Surrogate-model predictions

Q: What does surrogate r2SCAN+rVV10 give for bcc Nb(100)/orthorhombic BaAu2P4(001) (remark: this method failed a lab check: work of separation)?
A: The work of separation is 4.5 J/m².

Q: What does surrogate r2SCAN+rVV10 give for hexagonal LaZn5(10-10)/orthorhombic MgTi2O5(110) (remark: this method failed a lab check: work of separation)?
A: The work of separation is 1.7 J/m².

Q: What does surrogate r2SCAN+rVV10 give for P213 CoSi(110) on P63/mmc Ho(0001)?
A: The work of separation is 3.6 J/m².

Task: estimate the surrogate r2SCAN+rVV10 result for fluorite-type DyH2(111)/rhombohedral RbHoS2(10-11) (remark: this method failed a lab check: work of separation).
Answer: work of separation 0.8 J/m²

Task: estimate the surrogate r2SCAN+rVV10 result for hexagonal HfB2(11-20)/cubic La(110).
Answer: work of separation 3.5 J/m²

Q: What does surrogate r2SCAN+rVV10 give for Fd-3m LiZn(111) on P63/mmc Zr(10-11)?
A: The work of separation is 2 J/m².

Q: What does surrogate r2SCAN+rVV10 give for Pm-3m RbAu(100) on Fm-3m MgSe(100)?
A: The work of separation is 0.5 J/m².

Task: estimate the surrogate r2SCAN+rVV10 result for tetragonal FePd(101)/hexagonal PrBr3(11-20) (remark: this method failed a lab check: work of separation).
Answer: work of separation 0.5 J/m²

Q: What does surrogate r2SCAN+rVV10 give for cubic RuAl(100)/orthorhombic SiSe2(010) (remark: this method failed a lab check: work of separation)?
A: The work of separation is 3.7 J/m².

Q: What does surrogate r2SCAN+rVV10 give for the Ti(0001)–TaN-terminated Ta2N(−12−11) (ε-Fe2N type) interface (remark: this method has passed no lab check, and failed one on pairs that react)?
A: The work of separation is 4.5 J/m².

Task: estimate the surrogate r2SCAN+rVV10 result for α-Al(111)/cubic Mg2Sn(110) (remark: this method failed a lab check: work of separation).
Answer: work of separation 1.1 J/m²